Estimated by a model fitted to DFT

## Pnnm Ti2Se(110) on P21/c Pt5Se4(001)
ML-estimated r2SCAN+rVV10 results
interfacial work of separation: 3.06 J/m2

## P21/c ZnAs2(100) on P4/nmm CaHBr(001)
ML-estimated r2SCAN+rVV10 results
interfacial work of separation: 0.25 J/m2

## Sr2Ru3O10 (100) covered by PdTe (10-10)
ML-estimated r2SCAN+rVV10 results
interfacial work of separation: 0.73 J/m2

## VIr3 (110) covered by ZrIr3 (111)
ML-estimated r2SCAN+rVV10 results
interfacial work of separation: 4.88 J/m2

## MgV2O6 (001) covered by RuSi (100)
ML-estimated r2SCAN+rVV10 results
interfacial work of separation: 1.31 J/m2

## AlP (110) covered by orthorhombic BaTiO3 (100)
ML-estimated r2SCAN+rVV10 results
interfacial work of separation: 1.27 J/m2

## CrN (100) covered by YB6 (110)
ML-estimated r2SCAN+rVV10 results
remark: this method failed a lab check: work of separation
interfacial work of separation: 2.88 J/m2

## Nb5Se4 (110) covered by W2C (111)
ML-estimated r2SCAN+rVV10 results
interfacial work of separation: 2.59 J/m2

## K2MgH4 (001) covered by SrHfO3 (001)
ML-estimated r2SCAN+rVV10 results
interfacial work of separation: 0.44 J/m2

## SiGe (110) covered by Ac (100)
ML-estimated r2SCAN+rVV10 results
remark: this method failed a lab check: work of separation
interfacial work of separation: 2.35 J/m2

## Bi2O3 (010) covered by cubic GeTe (100)
ML-estimated r2SCAN+rVV10 results
interfacial work of separation: 0.34 J/m2

## Fm-3m Ag(110) on Pm-3m YPt3(110)
ML-estimated r2SCAN+rVV10 results
interfacial work of separation: 3.61 J/m2

## I41/a CaWO4(001) on Cmcm MgTi2O5(110)
ML-estimated r2SCAN+rVV10 results
interfacial work of separation: 0.88 J/m2

## I4/mmm Gd2BiO2(103) on Fm-3m Au(111)
ML-estimated r2SCAN+rVV10 results
interfacial work of separation: 1.24 J/m2

## LaSe (100) covered by PrB6 (111)
ML-estimated r2SCAN+rVV10 results
interfacial work of separation: 1.24 J/m2

## NaBr (100) covered by CaIn2P2 (10-10)
ML-estimated r2SCAN+rVV10 results
interfacial work of separation: 0.35 J/m2

## TaS2 (0001) covered by Ni2Ge (001)
ML-estimated r2SCAN+rVV10 results
interfacial work of separation: 1.85 J/m2

## Fd-3m LuIr2(111) on C2/c ZnSiO3(100)
ML-estimated r2SCAN+rVV10 results
remark: this method failed a lab check: work of separation
interfacial work of separation: 3.44 J/m2

## Ir(001) on MgB2(10−11) (aluminium diboride structure)
ML-estimated r2SCAN+rVV10 results
remark: this method has passed no lab check, and failed one on pairs that react
interfacial work of separation: 4.56 J/m2

## P6/mmm La10Si8O3(10-10) on Pm-3m TbZn(100)
ML-estimated r2SCAN+rVV10 results
interfacial work of separation: 2.12 J/m2

## Mg (0001) covered by LaZn (110)
ML-estimated r2SCAN+rVV10 results
interfacial work of separation: 1.48 J/m2

## I4/m Ba2CaWO6(110) on P4/nmm AgLaOS(102)
ML-estimated r2SCAN+rVV10 results
interfacial work of separation: 1.13 J/m2

## TmNiSb (110) covered by NiAs (10-10)
ML-estimated r2SCAN+rVV10 results
remark: this method failed a lab check: work of separation
interfacial work of separation: 1.92 J/m2

## PrH2 (111) covered by VB2 (10-11)
ML-estimated r2SCAN+rVV10 results
interfacial work of separation: 2.08 J/m2